Approximate values from a learned model (not first-principles results):

With ML-r²SCAN, we obtain for amorphous Sb51Sc49 oxide (remark: a learned potential made the glass) a predicted band gap E_g including band-tail states of 3.10 eV. Calculations on amorphous Mg-Ca-Si-O (cation ratio Mg:Ca:Si = 57:23:20) with ML-HSE (remark: a learned potential made the glass) yield a predicted band gap E_g including band-tail states of 4.84 eV. With ML-HSE, we obtain for amorphous Ta35Si31Sc18Al16 oxide (remark: a learned potential made the glass) a predicted band gap E_g including band-tail states of 5.08 eV. With ML-HSE, we obtain for amorphous Si-Ti-Ta-O (cation ratio Si:Ti:Ta = 46:33:21) (remark: a learned potential made the glass) a predicted band gap E_g including band-tail states of 4.57 eV. With ML-r²SCAN, we obtain for amorphous Si29.3Ti3.1Sc2.1O61N4.6 (remark: a learned potential made the glass) a predicted band gap E_g including band-tail states of 2.84 eV. With ML-HSE, we obtain for amorphous La-Si-Mg-O (cation ratio La:Si:Mg = 61:34:5) (remark: a learned potential made the glass) a predicted band gap E_g including band-tail states of 5.45 eV. With ML-r2SCAN+D3, we obtain for amorphous germanium-antimony-tellurium-selenium (10 at.% Ge, 31 at.% Sb, 33 at.% Te and 26 at.% Se) (remark: a learned potential made the glass) a predicted band gap E_g excluding band-tail states of 1.18 eV. Calculations on amorphous As28Sb32Ga8Se32 with ML-HSE (remark: a learned potential made the glass) yield a predicted band gap E_g excluding band-tail states of 1.54 eV.